ML-r²SCAN predicts that orthorhombic Ni3Nb2Se8 in Pbam (at T = 300 K) has a lattice contribution to the thermal diffusivity of 5.3 mm²/s.

ML-r2SCAN+rVV10 gives tetragonal ZnCa2Sb2 in I-42d (at T = 300 K) a lattice contribution to the thermal diffusivity of 0.95 mm²/s.

ML-r²SCAN predicts that BaPtF6 in R-3 (at 300 K) has a lattice contribution to the thermal diffusivity of 0.79 mm²/s.

ML-r²SCAN predicts that RbAuF4 in I4/mcm (at 300 K) has a lattice contribution to the thermal diffusivity of 0.44 mm²/s.